A fitted model's guesses.

Calculations on C16H12Cd3N2O16 in P-1 with ML-r²SCAN yield an electronic permittivity of 2.96.

With ML-r²SCAN, we obtain for CuK2CsO2 in I4/mmm a mean electron effective mass of 0.71 electron masses.

With ML-r2SCAN+U, we obtain for Mn2Rb3O6 in P2/m a shear modulus of 16.5 GPa.

Calculations on CeZnB7N7 in Pnnm with ML-r²SCAN yield a hole mass of 7.5 m_e.

Calculations on a native O interstitial (O_{i}) in Nb16PbBa7O48 in Fmm2 with ML-HSE06 (remark: further charges may be stable) yield a transition level above valence band (0/-1) of 1.89 eV.

Calculations on a Nb substitutional on Cu (NbCu) in GaCuTeS in Cc (under the most favorable growth conditions for the defect) with ML-r2SCAN with HSE06 band edges (remark: further charges may be stable) yield a formation energy with Fermi level in mid gap of 3.41 eV.

With ML-HSE06, we obtain for Sc18O19 in P-3m1 an estimated band gap of 0.00 eV.

Calculations on the (0 0 1) facet of Ru3In6MgY7 in Pmm2 with ML-r²SCAN yield a surface energy of 0.98 J/m².

With ML-r²SCAN, we obtain for Pt7CoSi2 in I4/mmm a bulk modulus of 233 GPa.

Calculations on Zr(0001) bonded to SnO2(110) with ML-r2SCAN+rVV10 with HSE06 band edges yield an electron barrier of -0.45 eV.

With ML-r²SCAN, we obtain for the dilute limit of Cr doping in rhenium (Re) in P63/mmc a heat of solution from its element of 0.09 eV.

With ML-HSE06, we obtain for Cr23FeO32 in P-1 an estimated band gap of 2.22 eV.

Calculations on the (001) surface of Ti7V in I41/a with ML-LDA yield a surface energy of 2.01 J/m².

With ML-r²SCAN, we obtain for Nd3Si2S8Br in C2/c a static dielectric constant of 13.9.

Calculations on the orthorhombic Cu2GeTe3(010)/monoclinic La2SiO5(100) interface with ML-r2SCAN+rVV10 (remark: this method failed a lab check) yield a work of separation of 0.52 J/m².

With ML-r²SCAN, we obtain for the (0 1 0) facet of Ti4Cd4O11 in P1 a surface energy of 0.85 J/m².

With ML-r²SCAN, we obtain for a LaS contact on CdSe(000-1) an interface energy of -0.62 J/m².

Calculations on β-Al0.5In0.5GaO3/β-Al0.25Ga1.75O3 on β-Al0.25In0.25Ga1.5O3(−201) with an ML model of a dielectric-dependent hybrid + SOC (remark: this method failed a lab check) yield a hole barrier from the first layer into the second of 0.34 eV.

With ML-r2SCAN+rVV10, we obtain for amorphous Ta90Hf10 oxide (remark: a learned potential made the glass) a density of 7.68 g/cm³.

With ML-BEEF-vdW, on RPBE's structures, we obtain for the (111) surface of Mn2FeGeMo4C2 in Fm-3m an adsorption energy of H by BEEF-vdW of -0.63 eV.

Calculations on Na4USe5 in I4/m with ML-r2SCAN+rVV10 yield a hole mass of 2.59 m_e.

With ML-r²SCAN, we obtain for the (0 0 1) facet of ZrHfAgN3 in Cmcm a surface energy of 1.28 J/m².

Calculations on a neutral Th vacancy defect (VTh) in Th3Y4Te12 in Cm (at the Th-rich extreme) with ML-r²SCAN yield a formation energy of 5.72 eV.

Calculations on Ta2LiO5 in Cmcm with ML-r²SCAN (remark: without LO-TO splitting) yield a highest zone-center phonon frequency of 809 cm⁻¹.